ML estimates for possibly hypothetical materials:

Formula & Space group & Method & Mean longitudinal polar phonon [meV] \\
\hline
Ba$_6$AsRhO$_3$ & P2$_1$ & ML-r2SCAN+rVV10 and r2SCAN & 27.5 \\